Estimates, from a fitted model

ML-estimated linear thermal expansion coefficient [10⁻⁶/K]
HfCu4.55Ag0.45: 13.2
BaAg$_2$O$_2$: 12.5
H$_{0.75}$Ag$_{0.25}$Ti$_2$InO$_6$: 7.5
Ti3Si0.7Ge0.3C2 [P63/mmc]: 9.2
Zr$_{3.5}$Sn$_{0.5}$: 8.7
TiIn$_{0.07}$O$_{0.93}$: 10.4
CoMgBrF$_5$: 19.7
TeTaBr6: 27.9
MgGe0.92Si0.08O3: 7.8
AsZn2N3: 6.0
GeTe$_{0.5}$S$_{0.5}$: 14.1
SnPt$_2$Ti: 12.7
Fe$_{0.9537}$Ca$_{0.0397}$Ti$_{0.0018}$Pb$_{0.0028}$S$_{1.002}$ [P4/nmm]: 16.9
HfC0.07N0.93: 7.5
Cs3KInI3Br4: 36.9
InSbRuO$_6$: 6.1
Br4Hf: 28.6
Mo$_{0.97}$W$_{0.03}$: 5.2
ZrSi$_{0.8}$As$_{0.2}$Te: 12.5
Re$_3$LuO$_{12}$: 12.8
MgCa$_2$Ge$_2$O$_7$: 8.7
CrSrS$_4$: 13.8
Na$_{0.98}$Fe$_{0.8}$Co$_{0.2}$O$_2$: 10.9
SrZnAl4O8: 5.9